Surrogate-model predictions for materials that may not exist (not calculations):

Task: estimate the ML-r²SCAN result for Hg5W18O54 [P-62m, #189] (remark: without LO-TO splitting).
Answer: highest phonon wavenumber at q = 0 (without LO–TO splitting) 1034 cm-1